These calculated values have been blurred a little, so none is exact

Within approximate HSE06, the nearest-neighbour configuration of a vacancy left by a missing Si atom and Ti at a site normally held by Si in 4H-SiC in P63mc (remark: Ti_Si–v_Si(+1) can rearrange into a lower defect; Ti_Si–v_Si(0) can rearrange into a lower defect; Ti_Si–v_Si can rearrange into a lower defect) is found to have a (+1/0) level measured from the valence band maximum of 0.15 eV.